Neural-network predictions for materials that may not exist.

Calculations on Cr₃InMn₂O₈ in C2/m, no. 12 with ML-r²SCAN and HSE06 yield a strongest infrared line of 451 cm-1. Calculations on RhFe₃Gd₄O₁₂ in Pmm2, no. 25 with ML-r²SCAN yield a strongest infrared line of 327 cm-1.